Machine-learning estimates, not calculations

ML-estimated r2SCAN+rVV10 run on Bi2O2S(110) [Pnnm]/Cu2CdGeS4(010) [Pmn21] stack finished: work per unit area to separate the interface into two free surfaces = 0.5 J/m²
ML-estimated r2SCAN+rVV10 run on Pt2Si(112) [I4/mmm]/YSe(100) [Fm-3m] stack finished: work per unit area to separate the interface into two free surfaces = 2.3 J/m²